Surrogate-model predictions

hexagonal GaN (0001)A/PbTe (100) was studied in ML-r2SCAN+rVV10, where its ideal work of separation equals 0.99 J/m2.
Pnnm PtGe2(110) on F-43m NbFeSb(110) was studied in ML-r2SCAN+rVV10 (remark: this method failed a lab check: work of separation), where its ideal work of separation equals 2.49 J/m2.
Within ML-r2SCAN+rVV10, Ti3Al (0001)/AlAs (110) (remark: this method failed a lab check: work of separation) is found to have an ideal work of separation of 2.27 J/m2.
Within ML-r2SCAN+rVV10, GeO2 (100) (rutile type) covered by Ni (001) (remark: this method failed a lab check: a work of adhesion's change between two substrates) is found to have an ideal work of separation of 1.56 J/m2.
Within ML-r2SCAN+rVV10, IrO2 (110)/PtSn (10-10) is found to have an ideal work of separation of 1.69 J/m2.
V2GaC (0001)/LaZn (111) was studied in ML-r2SCAN+rVV10, where its ideal work of separation equals 3.04 J/m2.
Within ML-r2SCAN+rVV10, ScSi (111)/YZn (100) is found to have an ideal work of separation of 2.24 J/m2.
InS (100)/CaHI (001) was studied in ML-r2SCAN+rVV10, where its ideal work of separation equals 0.16 J/m2.
Within ML-r2SCAN+rVV10, hexagonal C (0001)/TaGe2 (0001) is found to have an ideal work of separation of 0.71 J/m2.
ErAs (100)/CrB (111) was studied in ML-r2SCAN+rVV10, where its ideal work of separation equals 2.2 J/m2.
Ca(111) on MoN(0001) (δ-MoN structure) was studied in ML-r2SCAN+rVV10 (remark: this method has passed no lab check, and failed one on pairs that react), where its ideal work of separation equals 3.47 J/m2.
Within ML-r2SCAN+rVV10, P4/mmm TiAlN2(110) [rock salt (100)] on Fm-3m MgS(100) (remark: this method failed a lab check: work of separation) is found to have an ideal work of separation of 0.64 J/m2.